Neural-network predictions for known or invented materials.

[ML-HSEsol] Mg₃CaTe₄ [I4̄2m, tetragonal]: estimated bandgap = 3.26 eV